Estimates for ideal, clean interfaces

* TiSe(10-10) [P6_3/mmc] on Fe(110) [Im-3m]: ML-r²SCAN+rVV10 interfacial work of separation 2.9 J m-2